Surrogate-model predictions

When the Fe_In-Li_i complex in bixbyite In2O3 is calculated with ML-HSE06, the energy lowering upon pairing, Fe_In(0) + Li_i(+1) → Fe_In–Li_i(+1) is 0.11 eV.

When the Ge_Si-Sn_Si complex in 4H-SiC is calculated with ML-HSE06, the binding energy for all-neutral constituents is -0.08 eV.

We ran ML-predicted HSE06 on niobium substituting for hafnium next to an extra, interstitial fluorine atom in monoclinic HfO2 and found that its fixed-charge binding energy (q = -2) is -0.03 eV.

When one Na atom in an interstitial position in the first coordination shell of the Al_Si substitutional defect in Si-I is calculated with ML-estimated HSE06, the pair binding energy at total charge 0 is 0.57 eV.

We ran ML-estimated HSE06 on N on the C sublattice next to Sc on the C sublattice in diamond (C) and found that its binding energy (positive if they attract) (Fermi level at the conduction band's bottom) is 1.82 eV.

We ran estimated HSE06 on a complex of an interstitial H atom and Be substituting for Ge at nearest-neighbour separation in germanium and found that its binding energy of the complex formed via Be_Ge(-2) + H_i(+1) → Be_Ge–H_i(-1) is 1.12 eV.

We ran surrogate HSE06 on As on O's site next to interstitial Cu in β-Ga2O3 and found that its Fermi-level-dependent binding energy at the conduction band's bottom is 0.97 eV.

We ran ML-estimated HSE06 on a Mn atom occupying an Al site next to an extra, interstitial H atom in wurtzite AlN [P63mc] and found that its association energy for Mn_Al(-1) + H_i(+1) → Mn_Al–H_i(0) is 1.31 eV.